| formula | space group | case | theory | remark | formation energy with Fermi level at valence band top (charge +1) [eV] |
|---|---|---|---|---|---|
| CaAg$_{2}$SiTe$_{3}$O | Cm, no. 8 | technetium-for-oxygen substitution, at the defect's most favorable μ limit | ML-r2SCAN+rVV10 with HSE06 band edges | further charges may be stable | 3.06 |
| Cu$_{2}$CdMgS$_{4}$ | I$\bar{4}$2m, no. 121 | thulium-for-cadmium substitution, at the defect's most favorable μ limit | ML-r2SCAN+rVV10 with HSE06 band edges | further charges may be stable | 0.05 |
| Ga$_{2}$Ca$_{3}$O$_{6}$ | I4/mmm, no. 139 | fluorine-for-oxygen substitution, at the defect's most favorable μ limit | ML-r2SCAN with HSE06 band edges | further charges may be stable | -1.81 |
| ordered In$_{0.75}$Al$_{0.25}$Sb | P$\bar{4}$3m, no. 215 | tin-for-indium substitution, at the defect's most favorable μ limit | ML-r2SCAN+rVV10 with HSE06 band edges | further charges may be stable | -0.23 |
| Ag$_{2}$SO$_{3}$ | P2$_{1}$/c, no. 14 | nitrogen-for-oxygen substitution, at the defect's most favorable μ limit | ML-r2SCAN with HSE06 band edges | further charges may be stable | 2.68 |
| MgLi$_{2}$Br$_{4}$ | Cmmm, no. 65 | europium-for-magnesium substitution, at the defect's most favorable μ limit | ML-r2SCAN with HSE06 band edges | further charges may be stable | -1.62 |
| Zn$_{2}$K$_{3}$F$_{7}$ | I4/mmm, no. 139 | sulfur-for-fluorine substitution, at the defect's most favorable μ limit | ML-r2SCAN with HSE06 band edges | further charges may be stable | 0.65 |
| stannite SnCdAg$_{2}$S$_{4}$ | - | strontium-for-silver substitution, at the defect's most favorable μ limit | ML-r2SCAN+rVV10 with HSE06 band edges | further charges may be stable | 0.40 |